Surrogate-model predictions

corundum (Al2O3), Re_Al substitution next to a Li atom at an interstitial site | ML-predicted HSE06 | binding energy for Re_Al(+4) + Li_i(+1) → Re_Al–Li_i(+5): -1.47 eV
3C-SiC, N interstitial paired with one In atom in place of a host Si atom at nearest-neighbour distance | ML-predicted HSE06 | binding energy associated with In_Si(0) + N_i(+1) → In_Si–N_i(+1): 1.06 eV
beta-Ga2O3 [C2/m], Sr on Ga's site next to interstitial N | ML-predicted HSE06 | complex binding energy, Sr_Ga(-1) + N_i(+2) → Sr_Ga–N_i(+1): 1.11 eV
polar orthorhombic HfO2, Cu in place of one Hf atom paired with interstitial O | ML-HSE06 | complex binding energy with E_F at the conduction band's bottom: -0.18 eV
beta-Si3N4, Ag substituting for Si next to Ti on the Si site | ML-estimated HSE06 | binding energy (positive if they attract) (Ag_Si(0) + Ti_Si(0) → Ag_Si–Ti_Si(0)): 0.32 eV
silicon, complex of Au in place of one Si atom and a Co atom at an interstitial site | ML-HSE06 | binding energy of the neutral pair: 1.45 eV
α-quartz SiO2, Ge on Si's site next to P on Si's site | ML-estimated HSE06 | equilibrium binding energy at the valence band's top: 0.09 eV
zinc-blende GaAs, complex of substitutional In on the Ga sublattice and substitutional Sn on the Ga sublattice | ML-predicted HSE06 | E_B (neutral): -0.02 eV
Hf0.5Zr0.5O2 in hafnia's polar orthorhombic form, with Hf and Zr in alternate (001) planes, complex of Re on the Zr sublattice and Cd at a site normally held by Zr at nearest-neighbour separation | ML-predicted HSE06 | fixed-charge binding energy (q = +1): 1.24 eV
monoclinic ZrO2, barium on the zirconium site next to fluorine in place of one oxygen atom | surrogate HSE06 | binding energy (positive if they attract) (Ba_Zr(+1) + F_O(+1) → Ba_Zr–F_O(+2)): 0.42 eV
SiGe, ordered as zinc blende (the real alloy is random), As on Si's site next to interstitial Na | ML-predicted HSE06 | energy released by the reaction As_Si(+1) + Na_i(+1) → As_Si–Na_i(+2): -0.34 eV
bixbyite In2O3, Zn on In's site next to a vacancy of In | estimated HSE06 | fixed-charge binding energy (q = -4): -0.97 eV
wurtzite GaN, nearest-neighbor pair of an O_i interstitial and Ge substituting for Ga | surrogate HSE06 | neutral complex dissociation energy: 0.59 eV
CuAu-type InGaAs2, Ga monovacancy directly beside the Mg-on-In substitution, an ordered alloy | ML-predicted HSE06 | equilibrium binding energy at the valence band's top: 0.25 eV
HfSiO4 [I41/amd], Ag_Si substitution paired with a V_Si vacancy | ML-HSE06 | complex binding energy for total charge -4: -0.08 eV
zinc-blende InP [F-43m], Nb_In-Sn_In complex | surrogate HSE06 | binding energy in the neutral charge state: 0.04 eV